These calculated values have been blurred a little, so none is exact

* wurtzite ZnO in P63mc, Ag_Zn-N_O pair: approximate HSE06 binding energy (attraction positive) for Ag_Zn(-1) + N_O(0) → Ag_Zn–N_O(-1) 0.73 eV